Estimates, from a fitted model

# ML-estimated band gap [electronvolts]; ML-estimated Debye temperature [K]
CaAl4Se5O18 = 5.3, 401
Mg0.5Mn0.5SiN2 = 3.8, 762
La0.97Nd0.03YO3 = 5.6, 442
KIn(TeO4)2 = 3.1, 311
LiMg2Te4In = 2.2, 185
Sm2Se0.7O2.3 = 3.4, 354
In2Bi4BrCl3O7 = 2.8, 223
RbCaPO4 = 7.6, 419
Zn0.6S0.85Ga0.4P0.15 = 2.6, 320
Al0.8B0.2N = 5.9, 955
Li2SiMoS6 = 2.2, 272
Pb0.89Sr0.11Te = 0.45, 170
Zn0.05Cd0.95HgGeSe4 = 1.5, 182
Na2TiTeS6 = 1.6, 252
Mg2Ge0.95Sn0.05 = 0.63, 472
Gd0.7Sc0.3PS4 = 2.9, 266
Hf0.18Sn0.82Te2 = 0.35, 165
GdNbS4 = 1.6, 288
Se3Sb0.25Bi0.75 = 0.9, 158
Gd2SFeO6 = 2.5, 370
Mg0.75Zn0.25Te = 3.0, 203
Mn(AsN2)2 = 2.4, 414
Pb1.88Ba0.12SeS = 0.45, 178
B0.95P0.05 = 2.3, 1251